Rough figures, taken from calculations and perturbed at random.

With approximate DFT-HSE06, the transition level above valence band (+1/0) for Cl_O-N_O in corundum (aluminum oxide) is about 3.07 eV.
Approximate DFT-HSE06 puts the transition level above valence band (+2/+1) for Zr on Al's site next to interstitial N in wurtzite AlN (P63mc) at about 0.72 eV.
Approximate DFT-r2SCAN puts the metastable transition level above valence band (+2/+1) for V_O in rutile germania at 1.72 eV.
What does approximate DFT-r2SCAN give for the lowest energy found relative to the nearest pair (charge -1, 4.02 Å apart) of F on O's site next to Sr on Hf's site in HfO2 (Pca21)? 0.54 eV.
Approximate DFT-r2SCAN | Zn in place of Al or Ga at the interface of AlN on GaN(0001) (2.85×10¹⁴ per cm²) | partition energy (inside AlN less inside GaN) | about 0.08 eV
With the approximate DFT-r2SCAN functional, the solute-vacancy binding energy (positive if they attract) for the In–vacancy pair moving on the Cu sublattice in fcc copper works out to 0.38 eV.
We consider V_Ga-V_N in wurtzite gallium nitride, for which the approximate DFT-HSE06 binding energy (positive if they attract) (between neutral defects) is 3.28 eV.
For Al_Hf-V_O in baddeleyite-type hafnia, we find the approximate DFT-HSE06 binding energy (positive if they attract) (Fermi level at the conduction band's bottom) to be about -0.6 eV.
The table lists the approximate DFT-r2SCAN segregation energy (from the interior of In0.25Ga0.75As) for Ga- or In-site Ge at the In0.25Ga0.75As-on-GaAs(001) interface (1.56×10¹⁴ cm⁻²) as about 0.09 eV.
The migration barrier (along [0 0 1]) obtained with approximate DFT-HSE06 for migration of the He interstitial in wurtzite aluminum nitride (charge state 0) is about 2.0 eV.
As for In in place of Ge or Si at the interface of Si0.5Ge0.5 on Si(110) (0.6×10¹⁴ per cm²) (remark: the alloy is an ordered stand-in), the segregation energy (from the interior of Si) with approximate DFT-r2SCAN comes out at about -0.17 eV.
The electron barrier from the first layer into the second for InAs/GaAs0.0625Sb0.9375, pseudomorphic on InP(001), according to approximate HSE06 + SOC, is about 0.99 eV.
Question: For a Mg2GeO4 (111)/SrZnO2 (001) stack, what is the conduction offset (film less substrate) in approximate r2SCAN+rVV10 with HSE06 band edges? Answer: 0.0 eV.
Property: migration barrier (in all three dimensions); system: migration of the O interstitial in diamond-cubic germanium (charge state 0) (remark: At the highest saddle the closed shell isn't the lowest electronic state); approximate DFT-r2SCAN value: 1.98 eV.
Question: For AlSb (110) covered by Ti5Si4 (100) (remark: this method failed a lab check: a barrier's change between two metals on one substrate), what is the hole barrier in approximate r2SCAN+rVV10 with HSE06 band edges? Answer: about 0.6 eV.
Approximate r2SCAN+rVV10 predicts the work of separation for Ga2AsP (100) [zincblende (110)] deposited on InSb (110) to be 0.3 J/m².
